Estimated by a model fitted to DFT

With surrogate r2SCAN+rVV10, we obtain for titanium disilicide (001) [Cmcm]/rhombohedral SrZrN2(10-14) (remark: this method failed a lab check: work of separation) a work of separation of 1.23 J/m². With surrogate r2SCAN+rVV10, we obtain for P-43m Cu3NbSe4(110) on Fd-3m MgAl2O4(110) a work of separation of 0.99 J/m². Calculations on cubic iron(111)/cubic LaMg2(111) with surrogate r2SCAN+rVV10 yield a work of separation of 2.85 J/m². With surrogate r2SCAN+rVV10, we obtain for orthorhombic dicobalt silicide (100)/cubic hafnium nitride (100) a work of separation of 4.42 J/m². With surrogate r2SCAN+rVV10, we obtain for Pm-3m Sc3InN(111) on Fd-3m TiW(100) [bcc (100)] a work of separation of 3.11 J/m². Calculations on Pm-3m TiTc(110) on P63mc CdSe(10-10) with surrogate r2SCAN+rVV10 (remark: this method failed a lab check: work of separation) yield a work of separation of 1.77 J/m². Calculations on Fm-3m Cu(110) on I4/mmm TiAl3(101) with surrogate r2SCAN+rVV10 yield a work of separation of 3.68 J/m². With surrogate r2SCAN+rVV10, we obtain for orthorhombic titanium monosilicide (210)/pyroxene-type BiGaO3(100) (remark: this method failed a lab check: work of separation) a work of separation of 1.9 J/m². With surrogate r2SCAN+rVV10, we obtain for P-3m1 Ni2In3(01-11) on P63/mmc Dy(10-10) a work of separation of 2.49 J/m². With surrogate r2SCAN+rVV10, we obtain for rutile iridium oxide (100)/monoclinic zinc metasilicate (110) (remark: this method failed a lab check: work of separation) a work of separation of 1.6 J/m². Calculations on I4/mmm ZrAl3(101) on Fd-3m Ge(110) with surrogate r2SCAN+rVV10 (remark: this method failed a lab check: work of separation) yield a work of separation of 2.35 J/m². With surrogate r2SCAN+rVV10, we obtain for 4H SiC(0001)A on P63mc GaN(10-10) a work of separation of 3.77 J/m². Calculations on hexagonal cadmium(10-10)/ZrSi2-type hafnium digermanide (010) with surrogate r2SCAN+rVV10 yield a work of separation of 1.79 J/m². Calculations on Fm-3m Mg2Si(110) on Fm-3m NaF(100) with surrogate r2SCAN+rVV10 yield a work of separation of 0.47 J/m². Calculations on tetragonal TaMoN(001)/cubic indium phosphide (100) with surrogate r2SCAN+rVV10 (remark: this method failed a lab check: work of separation) yield a work of separation of 1.26 J/m². Calculations on hexagonal aluminum diboride (0001)/antifluorite beryllium carbide (111) with surrogate r2SCAN+rVV10 (remark: this method failed a lab check: work of separation) yield a work of separation of 1.75 J/m². With surrogate r2SCAN+rVV10, we obtain for R-3m CaCN2(11-20) on P-4m2 AlInAs2(112) [zincblende (110)] a work of separation of 0.98 J/m². With surrogate r2SCAN+rVV10, we obtain for rhombohedral PdCoO2(01-15)/tetragonal Ta4N5(100) a work of separation of 3.12 J/m². With surrogate r2SCAN+rVV10, we obtain for tetragonal Nb4O5(100)/cubic ZrIr3(100) a work of separation of 4.53 J/m². With surrogate r2SCAN+rVV10, we obtain for Pnma SrCaSi(001) on R-3m RbSmS2(0001) a work of separation of 0.7 J/m². Calculations on orthorhombic titanium digermanide (001)/hexagonal SrCuAs(11-20) with surrogate r2SCAN+rVV10 (remark: this method failed a lab check: work of separation) yield a work of separation of 1.41 J/m². Calculations on C40 niobium digermanide (0001)/tetragonal tin dioxide (101) with surrogate r2SCAN+rVV10 (remark: this method failed a lab check: work of separation) yield a work of separation of 2.18 J/m². Calculations on β′-TaRu(110)/MAX-phase Ti2AlN(0001) with surrogate r2SCAN+rVV10 yield a work of separation of 5.37 J/m². With surrogate r2SCAN+rVV10, we obtain for I41md NbAs(001) on P-6m2 MoP(10-10) a work of separation of 3.74 J/m². Calculations on hexagonal titanium diboride (10-12)/cubic silicon(100) with surrogate r2SCAN+rVV10 (remark: this method failed a lab check: work of separation) yield a work of separation of 3.39 J/m². Calculations on hexagonal magnesium(0001)/tetragonal niobium tetratelluride (111) with surrogate r2SCAN+rVV10 yield a work of separation of 1.01 J/m². Calculations on Pm-3m Ti3AlC(111) on Fm-3m NaBr(110) with surrogate r2SCAN+rVV10 (remark: this method failed a lab check: work of separation) yield a work of separation of 0.8 J/m². Calculations on Fm-3m VH2(110) on R-3c LaAlO3(10-14) with surrogate r2SCAN+rVV10 (remark: this method failed a lab check: work of separation) yield a work of separation of 1.64 J/m². With surrogate r2SCAN+rVV10, we obtain for orthorhombic ZrPtGe(100)/cubic calcium(100) a work of separation of 2.71 J/m². Calculations on fcc platinum(110)/L12 NbIr3(110) with surrogate r2SCAN+rVV10 yield a work of separation of 6.75 J/m². Calculations on CsCl-type LiTl(111)/rock-salt magnesium oxide (100) with surrogate r2SCAN+rVV10 (remark: this method failed a lab check: work of separation) yield a work of separation of 0.72 J/m². With surrogate r2SCAN+rVV10, we obtain for tetragonal strontium orthotitanate (001)/trigonal AgScSe2(10-10) a work of separation of 0.43 J/m².